Values estimated by a neural network:

[ML-r2SCAN] LaPtZn (Pm): predicted band gap = 0.00 eV
[ML-r2SCAN] (021)-oriented Fe₈AuB₈ surface (Pmmn): work function = 4.93 eV
[ML-HSE06] (110)-oriented zinc-blende YN surface, from the bulk band edges: ionization potential = 3.74 eV
[ML-r²SCAN+rVV10] amorphous In56Fe38Sn6 oxide (remark: a learned potential made the glass): formation energy = -1.87 eV/atom
[ML-r2SCAN] (201)-oriented Hf₃Zr₃Mn₅Rh₃ surface (P1): surface energy = 2.03 J/m2
[ML-r2SCAN] Ag3Ir on amorphous Al2O3 with 4.5 O/nm² between them (remark: a learned potential made the glass; this method failed a lab check): effective work function = 5.67 eV
[ML-r²SCAN+rVV10 with HSE06 band edges] cubic BaZrO₃(100)/tetragonal LaOBr(001) heterojunction: valence offset (film less substrate) = 2.00 eV
[ML-PBEsol] Ti2Ga (P-62c): resistivity at 300 K = 90 μΩ cm